Machine-learning estimates, not calculations

Fm-3m Cu(100) on P63/mcm Zr5Al3C(10-10); ML-predicted r2SCAN+rVV10; separation work 3.3 J/m2
Y3TaO7(100) [C2221] deposited on IrAs3(110) [Im-3]; ML-predicted r2SCAN+rVV10; separation work 1 J/m2
NbIr(110) [P4/mmm] deposited on CaI2(0001) [P-3m1]; ML-predicted r2SCAN+rVV10 (remark: this method failed a lab check: work of separation); separation work 0.3 J/m2
YGe(010) [Cmcm] deposited on PtIn2(111) [Fm-3m]; ML-predicted r2SCAN+rVV10; separation work 1.9 J/m2
CaWO4(001) covered by Al(111); ML-predicted r2SCAN+rVV10 (remark: this method failed a lab check: a work of adhesion's change between two substrates); ideal work of separation (W_sep) 0.5 J/m2
TiSi(001) [Pnma] deposited on Y3Ge5(010) [Fdd2]; ML-predicted r2SCAN+rVV10; separation work 1.8 J/m2
Cmcm YSi(010) on P42/mnm Ti2N(210); ML-predicted r2SCAN+rVV10; separation work 2.4 J/m2
Na2S(111) [Fm-3m] deposited on TiO2(101) [P42/mnm]; ML-predicted r2SCAN+rVV10; separation work 0.4 J/m2
BaCu2O2(001) [I41/amd] deposited on CsH(100) [Fm-3m]; ML-predicted r2SCAN+rVV10; separation work 0.7 J/m2
Im-3m W(110) on P63/mmc Co(10-11); ML-predicted r2SCAN+rVV10; separation work 5.4 J/m2
V(100) [Im-3m] deposited on Ti5Te4(110) [I4/m]; ML-predicted r2SCAN+rVV10; separation work 2.2 J/m2
P63/mmc Be(0001) on R-3c AlF3(11-20); ML-predicted r2SCAN+rVV10 (remark: this method failed a lab check: work of separation); separation work 0.3 J/m2
TiO2(101) [I41/amd] deposited on GeTe(11-20) [R3m]; ML-predicted r2SCAN+rVV10; separation work 0.4 J/m2
CaZnF4(001) [I41/a] deposited on CdSe(11-20) [P63mc]; ML-predicted r2SCAN+rVV10; separation work 0.5 J/m2
ErSb(100) [Fm-3m] deposited on Tl(0001) [P63/mmc]; ML-predicted r2SCAN+rVV10; separation work 0.8 J/m2
YAg(111) [Pm-3m] deposited on SrCO3(100) [Pnma]; ML-predicted r2SCAN+rVV10 (remark: this method failed a lab check: work of separation); separation work 1.5 J/m2